Task: estimate the ML-r2SCAN result for monoclinic Nb2AlFe2Pd6W2 [No. 8].
Answer: product of resistivity and electron mean free path along the most favourable axis 12.8 ×10⁻¹⁶ Ω m²

Q: What does ML-r2SCAN give for tetragonal Mo3Ge2 [No. 140]?
A: The product of resistivity and electron mean free path along the most favourable axis is 12.5 ×10⁻¹⁶ Ω m².

Q: What does ML-r2SCAN give for tetragonal Mn6Al5Zn4Ni2Pt3 [No. 119]?
A: The product of resistivity and electron mean free path along the most favourable axis is 14.9 ×10⁻¹⁶ Ω m².

Q: What does ML-r2SCAN give for tetragonal Mn2Ge5 [No. 127]?
A: The product of resistivity and electron mean free path along the most favourable axis is 15.6 ×10⁻¹⁶ Ω m².

Q: What does ML-r2SCAN give for triclinic Ta4Fe2B6Ir3Pt15 [No. 1]?
A: The product of resistivity and electron mean free path along the most favourable axis is 17.7 ×10⁻¹⁶ Ω m².

Q: What does ML-r2SCAN give for tetragonal YZr2Ag3 [No. 123]?
A: The product of resistivity and electron mean free path along the most favourable axis is 12.8 ×10⁻¹⁶ Ω m².

Task: estimate the ML-r2SCAN result for tetragonal Ba2MgGaNi2Rh4 [No. 115].
Answer: product of resistivity and electron mean free path along the most favourable axis 18.0 ×10⁻¹⁶ Ω m²

Q: What does ML-r2SCAN give for tetragonal Y2Cu2Al [No. 127]?
A: The product of resistivity and electron mean free path along the most favourable axis is 9.3 ×10⁻¹⁶ Ω m².

Task: estimate the ML-r2SCAN result for hexagonal VAgRuW4 [No. 187].
Answer: product of resistivity and electron mean free path along the most favourable axis 9.7 ×10⁻¹⁶ Ω m²

Task: estimate the ML-r2SCAN+rVV10 result for CdSnAs2 [I-42d].
Answer: product of resistivity and electron mean free path along the most favourable axis 364 ×10⁻¹⁶ Ω m²

Task: estimate the ML-r2SCAN result for rhombohedral Cs2CaCu3F12 [No. 166].
Answer: product of resistivity and electron mean free path along the most favourable axis 46.0 ×10⁻¹⁶ Ω m²

Q: What does ML-r2SCAN give for orthorhombic Y2NiNb [No. 38]?
A: The product of resistivity and electron mean free path along the most favourable axis is 13.2 ×10⁻¹⁶ Ω m².

Q: What does ML-r2SCAN give for tetragonal Ti2Sn5RhCO [No. 119]?
A: The product of resistivity and electron mean free path along the most favourable axis is 19.2 ×10⁻¹⁶ Ω m².

Task: estimate the ML-r2SCAN result for orthorhombic RhFeSi2 [No. 26].
Answer: product of resistivity and electron mean free path along the most favourable axis 26.4 ×10⁻¹⁶ Ω m²

Q: What does ML-r2SCAN give for tetragonal Ti3MnIr2 [No. 123]?
A: The product of resistivity and electron mean free path along the most favourable axis is 10.2 ×10⁻¹⁶ Ω m².

Task: estimate the ML-r2SCAN result for rhombohedral Sc2Fe5BeC2 [No. 160].
Answer: product of resistivity and electron mean free path along the most favourable axis 24.5 ×10⁻¹⁶ Ω m²

Q: What does ML-r2SCAN give for hexagonal Si5Ag9B15Mo8Pd3 [No. 187]?
A: The product of resistivity and electron mean free path along the most favourable axis is 15.5 ×10⁻¹⁶ Ω m².

Task: estimate the ML-r2SCAN result for CoCu3Ni10Ge6Pd2 [P-62m].
Answer: product of resistivity and electron mean free path along the most favourable axis 13.5 ×10⁻¹⁶ Ω m²

Q: What does ML-r2SCAN give for tetragonal S2PtIn [No. 123]?
A: The product of resistivity and electron mean free path along the most favourable axis is 14.5 ×10⁻¹⁶ Ω m².

Q: What does ML-r2SCAN give for tetragonal Sc2NiZn [No. 123]?
A: The product of resistivity and electron mean free path along the most favourable axis is 9.4 ×10⁻¹⁶ Ω m².

Q: What does ML-r2SCAN give for Pd5Pt6Ga [Cmmm]?
A: The product of resistivity and electron mean free path along the most favourable axis is 7.0 ×10⁻¹⁶ Ω m².

Q: What does ML-r2SCAN give for rhombohedral Sc2ZrFe4Zn4 [No. 160]?
A: The product of resistivity and electron mean free path along the most favourable axis is 17.1 ×10⁻¹⁶ Ω m².

Task: estimate the ML-r2SCAN result for tetragonal Ca2MgSi5SnAs3Rh4 [No. 87].
Answer: product of resistivity and electron mean free path along the most favourable axis 23.9 ×10⁻¹⁶ Ω m²

Q: What does ML-r2SCAN give for monoclinic Sc4GaAl2Se [No. 10]?
A: The product of resistivity and electron mean free path along the most favourable axis is 17.2 ×10⁻¹⁶ Ω m².